Estimates, from a fitted model

# ML-estimated unit-cell parameter c [ångströms]; ML-estimated Debye temperature θ_D [kelvin]; ML-estimated compression modulus [GPa]
Dy2PbC [P6_3/mmc]: 12.99 226 78
CeRh2Zn3 [P6/mmm]: 3.827 275 118
NH4Ga(SO4)2 [P321]: 9.81 392 34.1
I6CrSb2 [P-62m]: 14.78 122 15.6
As4InNa3Sr3 [P6_3mc]: 7.38 248 36.8
Al0.73Sc0.27N [P6_3mc]: 6.58 788 169
TaCoTe [I4_1md]: 8.27 234 98
PtAg2SnS4 [I-42m]: 10.35 189 56
NbBaTe3 [P6_3/mmc]: 8.48 146 37.7
Cu2CdGe0.95Si0.05S4 [I-42m]: 10.45 298 79
Ho2Pd2In [P42/mnm]: 3.917 220 88
YbFe2C2 [I4/mmm]: 8.94 379 144
RbTm0.9Au0.1S2 [R-3m]: 30.37 240 47.5
Mg4P2O9 [P-3c1]: 9.71 699 110
Cl6Rb2Tc [P-3m1]: 7.93 168 15.9
HoRhNi [P-62m]: 5.60 265 137